Properties predicted by machine learning for real and hypothetical materials:

Within ML-DFT-HSE06, Na₂AlInB₂S₇ in I-4m2 is found to have an electronic permittivity of 4.51. BiAsSe₃ in P2₁/m was studied in ML-r²SCAN and r²SCAN+rVV10, where its electronic permittivity equals 17.2. MnSn₃Pb₂F₁₂ in P-1 was studied in ML-DFT-r2SCAN, where its electronic permittivity equals 3.26. SrZrGeO₅ in P2₁/c was studied in ML-DFT-HSE06, where its electronic permittivity equals 3.38. BaIn₂Te₂S₂ in Cccm was studied in ML-DFT-HSE06, where its electronic permittivity equals 5.84. Within ML-r²SCAN and r²SCAN+rVV10, Rb₂USe₃S in Immm is found to have an electronic permittivity of 7.97. LaGaTeS6 in P-31c was studied in ML-DFT-r2SCAN, where its electronic permittivity by r2SCAN equals 7.78. Within ML-r²SCAN and r²SCAN+rVV10, Si₁₄H₈N₂O₆Th in P-1 is found to have an electronic permittivity of 4.78. Na₃La₄SbO₇ in I4/m was studied in ML-DFT-HSE06, where its electronic permittivity equals 5.08. GdPrGaAlO6 in I41/a was studied in ML-DFT-HSE06, where its electronic permittivity equals 3.99. Within ML-r²SCAN0, SrAl₂O(BO₃)₂ in Pnnm is found to have an electronic permittivity of 2.35. BeSi₃As₂ in P-4m2 was studied in ML-DFT-r2SCAN, where its electronic permittivity equals 10.6. AcScUGa₆Si₉O₃₃ in P-42₁m was studied in ML-r²SCAN and r²SCAN+rVV10, where its electronic permittivity equals 3.30. ReSbAs2O10 in P212121 was studied in ML-DFT-r2SCAN, where its electronic permittivity equals 3.55. BeCoAl₄O₈ in F-43m was studied in ML-r²SCAN+U and HSE06, where its electronic permittivity equals 3.15. Within ML-DFT-HSE06, KCa3Al3Ge3O14 in Cm is found to have an electronic permittivity of 2.74. Within ML-DFT-HSE06, La₂O₃ in Ia-3 is found to have an electronic permittivity of 3.74. Within ML-DFT-r2SCAN, Li₂BaO₂ in P-3m1 is found to have an electronic permittivity by r2SCAN of 3.52. Pr₂MgNiO₆ in P2₁/c was studied in ML-DFT-r2SCAN, where its electronic permittivity equals 6.03. TeW2SeO8 in P-1 was studied in ML-DFT-HSE06, where its electronic permittivity equals 4.74. Sr₂MnV₃F₁₈ in P1 was studied in ML-r²SCAN+U and HSE06, where its electronic permittivity equals 2.31. Ba₅SnCr₄O₁₈ in C2 was studied in ML-DFT-r2SCAN, where its electronic permittivity by r2SCAN equals 3.77. MgBeCdNiS₄O₁₆ in Cc was studied in ML-DFT-HSE06, where its electronic permittivity equals 2.57. C₄H₉NOS₂ in P-1 was studied in ML-DFT-r2SCAN, where its electronic permittivity by r2SCAN equals 2.79.